# A fitted model's guesses for real and hypothetical materials (not simulated directly)

Ni12Zn3Mo (P4/mmm, #123)
functional: ML-r2SCAN
energy of formation: -0.10 eV per atom

Co8In2V3Nb (Immm, #71)
functional: ML-r2SCAN
energy of formation: -0.06 eV per atom

Y4Si2Pd7Pt3Au12 (F-43m, #216)
functional: ML-r2SCAN
energy of formation: -0.61 eV per atom

PbZr3Ba2Se2O15 (P-1, #2)
functional: ML-r2SCAN
energy of formation: -2.44 eV per atom